Surrogate-model predictions

monoclinic hafnium oxide, pair made of an interstitial Fe atom and an interstitial F atom | estimated HSE06 (remark: shallow levels aren't counted) | trap level E_t − E_v (-1/-3): 5.59 eV